# A fitted model's guesses (not simulated directly)

We ran ML-r2SCAN+U on BaCo2(MnO4)2 (R-3) and found that its vibrational free energy (298 K) is 55 meV/atom. We ran ML-r2SCAN+rVV10 on AgBi2O3F (P21/m) and found that its vibrational free energy (298 K) is -9 meV/atom. We ran ML-r2SCAN meta-GGA on Ba2Zr4TlO9F3 (P-1) and found that its vibrational free energy (298 K) is 15 meV/atom. When TiIrO4 (I41md) is calculated with ML-r2SCAN meta-GGA, the vibrational free energy (298 K) is 51 meV/atom. When SrZrSi2O7 (C2) is calculated with ML-r2SCAN meta-GGA, the vibrational free energy (298 K) is 60 meV/atom. When Ba10Sr10Bi8Te3S3 (Pca21) is calculated with ML-r2SCAN+rVV10, the vibrational free energy (298 K) is -73 meV/atom. We ran ML-r2SCAN meta-GGA on SbLa3(BO3)4 (Cmmm) and found that its vibrational free energy (298 K) is 62 meV/atom. We ran ML-r2SCAN meta-GGA on Cs2AlF5 (Imm2) and found that its vibrational free energy (298 K) is -6 meV/atom. We ran ML-r2SCAN meta-GGA on Th6Ti12Mn23Te24Pd3 (P3m1) and found that its vibrational free energy (298 K) is -39 meV/atom. We ran ML-r2SCAN meta-GGA on Th2TaRu4C7 (Amm2) and found that its vibrational free energy (298 K) is 37 meV/atom. We ran ML-r2SCAN+U+rVV10 on PuI3 (P-1) and found that its vibrational free energy (298 K) is -85 meV/atom. When Ti3WAl2 (P-3m1) is calculated with ML-r2SCAN meta-GGA, the vibrational free energy (298 K) is 8 meV/atom. When FeSi2 (I4/mmm) is calculated with ML-r2SCAN meta-GGA, the vibrational free energy (298 K) is 38 meV/atom. When Ba4Ca2Sc3Fe5O18 (P-1) is calculated with ML-r2SCAN+U, the vibrational free energy (298 K) is 26 meV/atom. When Tb3Au3Sb4 (I-43d) is calculated with ML-r2SCAN meta-GGA, the vibrational free energy (298 K) is -60 meV/atom. We ran ML-r2SCAN meta-GGA on La2Ga5Cu5 (R3m) and found that its vibrational free energy (298 K) is -37 meV/atom. We ran ML-r2SCAN+rVV10 on SeSBrCl3 (I-43d) and found that its vibrational free energy (298 K) is -37 meV/atom. We ran ML-r2SCAN+rVV10 on Ba3SrO4 (Cmmm) and found that its vibrational free energy (298 K) is -24 meV/atom. We ran ML-r2SCAN meta-GGA on SrPdTeO6 (P312) and found that its vibrational free energy (298 K) is 44 meV/atom. We ran ML-r2SCAN+U on LiHSO4 (P21/c) and found that its vibrational free energy (298 K) is 105 meV/atom. We ran ML-r2SCAN meta-GGA on MgRhTe (F-43m) and found that its vibrational free energy (298 K) is -27 meV/atom. When NaY5S8 (F-43m) is calculated with ML-r2SCAN meta-GGA, the vibrational free energy (298 K) is -13 meV/atom. When Sr3Ca3TiTcNiO12 (Cc) is calculated with ML-r2SCAN meta-GGA, the vibrational free energy (298 K) is 27 meV/atom. When CuCd2InS4 (I-42m) is calculated with ML-r2SCAN meta-GGA, the vibrational free energy (298 K) is -24 meV/atom. We ran ML-r2SCAN meta-GGA on CsK3Li4Cr4O16 (Cc) and found that its vibrational free energy (298 K) is 34 meV/atom. When Cs3CaC26 (P-6m2) is calculated with ML-r2SCAN meta-GGA, the vibrational free energy (298 K) is 118 meV/atom. We ran ML-r2SCAN+rVV10 on NiPS3 (C2/m) and found that its vibrational free energy (298 K) is 16 meV/atom. When Y2Pt2In (Immm) is calculated with ML-r2SCAN meta-GGA, the vibrational free energy (298 K) is -54 meV/atom. We ran ML-r2SCAN meta-GGA on PtIrSi (Pnma) and found that its vibrational free energy (298 K) is -17 meV/atom. When Al2InAs3 (Cc) is calculated with ML-r2SCAN meta-GGA, the vibrational free energy (298 K) is -9 meV/atom. When Hf3PaPt8 (R-3m) is calculated with ML-r2SCAN meta-GGA, the vibrational free energy (298 K) is -54 meV/atom. We ran ML-r2SCAN+U on MoCaO4 (Imma) and found that its vibrational free energy (298 K) is 39 meV/atom.